Machine-learning estimates, not calculations

Crystal & Case & Functional & Remark & Result \\
\hline
Hf0.5Zr0.5O2 in hafnia's polar orthorhombic form, with Hf and Zr in alternate (001) planes & C_O-Sr_Zr complex & ML-HSE06 & - & binding energy of the pair in charge state -4 -1.26 eV \\
tetragonal SnO & La-on-Sn substitution next to Mg at a site normally held by Sn & ML-predicted HSE06 & shallow levels aren't counted & +1/-1 thermodynamic level (from VBM) 0.22 eV \\